tetragonal ScCuAl4 (I4/mmm, no. 139) / ML-r2SCAN meta-GGA / ρ(300 K) 10.6 μΩ cm
monoclinic BaPd2SnSb (P2_1/m, no. 11) / ML-r2SCAN meta-GGA / ρ(300 K) 32.0 μΩ cm
HoCoP (P63/mmc) / ML-r2SCAN meta-GGA / ρ(300 K) 38.7 μΩ cm
tetragonal CaGaSn3 (I4mm, no. 107) / ML-PBEsol with spin–orbit coupling / ρ(300 K) 25.3 μΩ cm
AuZn (Pm-3m) / ML-r2SCAN meta-GGA / ρ(300 K) 9.4 μΩ cm
hexagonal Ti4SiAsN2 (P-6m2, no. 187) / ML-GGA-PBEsol / ρ(300 K) 26.6 μΩ cm
Pd5SnCu (P4/mmm) / ML-r2SCAN meta-GGA / ρ(300 K) 7.4 μΩ cm
orthorhombic RbPdNp2S4 (Pmmm, no. 47) / ML-r2SCAN meta-GGA / ρ(300 K) 111 μΩ cm
hexagonal AuGe5 (P6/mmm, no. 191) / ML-PBEsol with spin–orbit coupling / ρ(300 K) 23.8 μΩ cm
trigonal Cr10Sn7 (P-31m, no. 162) / ML-r2SCAN meta-GGA / ρ(300 K) 113 μΩ cm
cubic Rh2Si (Fm-3m, no. 225) / ML-GGA-PBEsol / ρ(300 K) 6.5 μΩ cm
TaHf (Fd-3m) / ML-PBEsol with spin–orbit coupling / ρ(300 K) 33.6 μΩ cm